Estimates from a network trained on simulations for possibly hypothetical materials (not simulated directly).

ML-r2SCAN+rVV10 with HSE06 band edges run on trigonal GaPO4(0001) on tetragonal Nd2O2Te(102) (remark: 4f levels left out) finished: band offset VBM(GaPO4) − VBM(Nd2O2Te) = -4.05 eV
ML-r2SCAN+rVV10 with HSE06 band edges run on cubic ZnS(110) on rhombohedral GaF3(01-12) finished: band offset VBM(ZnS) − VBM(GaF3) = 5.01 eV
ML-r2SCAN+rVV10 with HSE06 band edges run on P42/mnm TiO2(100) on R-3m KPrTe2(0001) (remark: 4f levels left out) finished: band offset VBM(TiO2) − VBM(KPrTe2) = -3.12 eV
ML-r2SCAN+rVV10 with HSE06 band edges run on rhombohedral CuGaO2(01-12) on rhombohedral SrCN2(01-12) finished: band offset VBM(CuGaO2) − VBM(SrCN2) = 0.82 eV
ML-r2SCAN+rVV10 with HSE06 band edges run on cubic GaAs(100) on chalcopyrite AgInTe2(110) finished: band offset VBM(GaAs) − VBM(AgInTe2) = 0.10 eV
ML-r2SCAN+rVV10 with HSE06 band edges run on rhombohedral KPrTe2(0001) on tetragonal ZnCN2(110) (remark: 4f levels left out) finished: band offset VBM(KPrTe2) − VBM(ZnCN2) = 3.60 eV
ML-r2SCAN+rVV10 with HSE06 band edges run on tetragonal AlInP2(100) [zincblende (110)] on hexagonal WSe2(0001) finished: band offset VBM(AlInP2) − VBM(WSe2) = -0.60 eV
ML-r2SCAN+rVV10 with HSE06 band edges run on cubic KMgF3(110) on orthorhombic Ag2BaSnS4(010) finished: band offset VBM(KMgF3) − VBM(Ag2BaSnS4) = -5.61 eV
ML-r2SCAN+rVV10 with HSE06 band edges run on cubic CdF2(110) on cubic Ge(110) finished: band offset VBM(CdF2) − VBM(Ge) = -5.09 eV
ML-r2SCAN+rVV10 with HSE06 band edges run on rock-salt KI(110) on monoclinic VS4(11-1) finished: band offset VBM(KI) − VBM(VS4) = -0.78 eV
ML-r2SCAN+rVV10 with HSE06 band edges run on tetragonal BaWO4(101) on monoclinic Ta2O5(100) finished: band offset VBM(BaWO4) − VBM(Ta2O5) = 0.08 eV
ML-r2SCAN+rVV10 with HSE06 band edges run on R-3m CuInO2(01-12) on I222 Ag2BaSnS4(010) finished: band offset VBM(CuInO2) − VBM(Ag2BaSnS4) = -0.67 eV
ML-r2SCAN+rVV10 with HSE06 band edges run on Fm-3m PbSe(110) on I4/m Ba2CaWO6(112) finished: band offset VBM(PbSe) − VBM(Ba2CaWO6) = 2.95 eV
ML-r2SCAN+rVV10 with HSE06 band edges run on fluorite ThO2(110) on cubic BaSnO3(110) finished: band offset VBM(ThO2) − VBM(BaSnO3) = 0.46 eV
ML-r2SCAN+rVV10 with HSE06 band edges run on orthorhombic GdAlO3(110) on tetragonal CdAs2(110) (remark: 4f levels left out) finished: band offset VBM(GdAlO3) − VBM(CdAs2) = -3.15 eV
ML-r2SCAN+rVV10 with HSE06 band edges run on P63mc GaN(0001)A on R-3m RbDyO2(0001) (remark: 4f levels left out) finished: band offset VBM(GaN) − VBM(RbDyO2) = -2.06 eV
ML-r2SCAN+rVV10 with HSE06 band edges run on tetragonal CuAlSe2(110) on rhombohedral GeSb2Te4(0001), lattice match 2 finished: band offset VBM(CuAlSe2) − VBM(GeSb2Te4) = -0.76 eV
ML-r2SCAN+rVV10 with HSE06 band edges run on P-3m1 Rb2PtC2(11-20) on R-3m GaGeTe(0001) finished: band offset VBM(Rb2PtC2) − VBM(GaGeTe) = 0.62 eV
ML-r2SCAN+rVV10 with HSE06 band edges run on Pmmm KAuO2(001) on Pa-3 RuS2(100) finished: band offset VBM(KAuO2) − VBM(RuS2) = 0.95 eV
ML-r2SCAN+rVV10 with HSE06 band edges run on Cmc21 Cs2Se3(010) on I-42d AgGaS2(110) finished: band offset VBM(Cs2Se3) − VBM(AgGaS2) = 0.87 eV
ML-r2SCAN+rVV10 with HSE06 band edges run on trigonal Ge2As2Te5(0001) on monoclinic ZrO2(11-1) finished: band offset VBM(Ge2As2Te5) − VBM(ZrO2) = 2.90 eV
ML-r2SCAN+rVV10 with HSE06 band edges run on orthorhombic Ag2SO4(001) on rhombohedral CuRhO2(10-14), lattice match 2 finished: band offset VBM(Ag2SO4) − VBM(CuRhO2) = -0.80 eV
ML-r2SCAN+rVV10 with HSE06 band edges run on orthorhombic MoO3(100) on cubic SiGe(110) finished: band offset VBM(MoO3) − VBM(SiGe) = -2.71 eV
ML-r2SCAN+rVV10 with HSE06 band edges run on pyrite-type PtAs2(110) on hexagonal AlN(11-20) finished: band offset VBM(PtAs2) − VBM(AlN) = 2.22 eV